Estimates, from a fitted model

# ML-estimated hardness [GPa]; ML-estimated mean atomic volume [Å³ per atom]
Li3S2 is 1.72 16.08
Mn3Si4 is 11.8 12.05
Pd0.32Au0.08Fe0.4Gd0.2 is 4.12 16.82
Sc2Cu2BIr4 is 9.3 13.80
Cr2AlC2 is 8.7 9.95
Zr2Cu4BIr2 is 8.7 13.60
CdSb4Te7 is 0.66 31.4
Nb0.08Pt0.92 is 1.75 15.25
Yb3VO7 is 9.4 12.68
MoC is 23.0 10.25
YBi2Te2S2 is 1.04 29.1
Al8Co17Cr17Mo8Pd17Mn33 is 4.47 13.50
Ti0.48Zr0.52Si2 is 10.4 15.41
TiZr2 is 1.87 21.4
SrSmCuSe3 is 2.21 24.8
K3LiF4 is 0.464 16.37
Sm0.2La0.8H1.88 is 3.24 14.77
NdFe10.09Ga1.91 is 6.5 13.78
KAl3Te8O21 is 5.00 14.84
MnSbSe is 1.97 22.9
Sr2Dy4MgCd4S13 is 3.12 23.2
Co4Ge13 (C2/m) is 5.8 15.93
ZrB4 is 30.2 9.06
Sr0.8Ca0.2O is 5.4 16.33